- amorphous As43Ge26Si11Se20: ML-r2SCAN+D3 (remark: a learned potential made the glass) ΔE_f 0.0 eV/atom
- amorphous As8Se84S8: ML-r2SCAN+D3 (remark: a learned potential made the glass) ΔE_f 0.1 eV/atom
- amorphous Sr56Si28Ta16 oxide: ML-r2SCAN (remark: a learned potential made the glass) ΔE_f -3.2 eV/atom
- amorphous Te-As-Se (47 at.% As and 3 at.% Se, balance Te): ML-r2SCAN+D3 (remark: a learned potential made the glass) ΔE_f 0.1 eV/atom
- amorphous aluminum magnesium silicon oxide (Al0.36Mg0.36Si0.28O1.46): ML-r2SCAN (remark: a learned potential made the glass) ΔE_f -3.0 eV/atom
- amorphous S-As (41 at.% As, balance S): ML-r2SCAN+D3 (remark: a learned potential made the glass) ΔE_f -0.1 eV/atom
- amorphous Te-As-Ga (31 at.% As and 7 at.% Ga, balance Te): ML-r2SCAN+D3 (remark: a learned potential made the glass) ΔE_f 0.1 eV/atom
- melt-quenched amorphous SiAlLaOx (Si:Al:La = 61:22:17): ML-r2SCAN (remark: a learned potential made the glass) ΔE_f -3.1 eV/atom
- amorphous Al70Si30 oxynitride with 33% N: ML-r2SCAN (remark: a learned potential made the glass) ΔE_f -2.4 eV/atom
- amorphous As-Ge (29 at.% Ge, balance As): ML-r2SCAN+D3 (remark: a learned potential made the glass) ΔE_f 0.0 eV/atom
- amorphous Ge23.3Al6.6Ta4.9O58.8N6.5: ML-r2SCAN (remark: a learned potential made the glass) ΔE_f -2.2 eV/atom
- amorphous Si72Al21La7 oxide: ML-r2SCAN (remark: a learned potential made the glass) ΔE_f -3.0 eV/atom